Estimated by a model fitted to DFT

Task: estimate the ML-estimated HSE06 result for P on O's site next to a vacancy of Si in α-quartz SiO2.
Answer: binding energy (positive if they attract) (P_O(+1) + v_Si(0) → P_O–v_Si(+1)) 8.31 eV

Q: What does ML-predicted HSE06 give for Al on Si's site next to interstitial F in 4H-SiC?
A: The binding energy of the pair in charge state 0 is 1.04 eV.